Surrogate-model predictions (not simulated directly)

Calculations on Ru2Si on α-Ga2O3(11-20) with ML-r2SCAN meta-GGA yield an areal energy density of the interface of 0.91 J/m².
Calculations on Ni3Sb on top of AlGaN2(10-10) with ML-r2SCAN meta-GGA yield an areal energy density of the interface of 1.75 J/m².